crystal  symmetry  functional  remark  result
InAlP (In content 12.5%)/Si interface, coherently strained to (110)-oriented Si  -  ML-HSE06 + spin-orbit coupling  this method failed a lab check  conduction band lineup (Si measured from In0.125Al0.875P) 0.0 eV
tetragonal AgCd2GaS4  I-42m  ML-r2SCAN  -  predicted band gap E_g 1.4 eV